Crystal & Symmetry & Method & Paramagnetic Curie temperature θ$_{p}$ [K] \\
\hline
Mn2Ag5 & C2/m & ML-DFT (r2SCAN) & -222 \\
Ti4VCo3 & P4/mmm & ML-DFT (r2SCAN) & 515 \\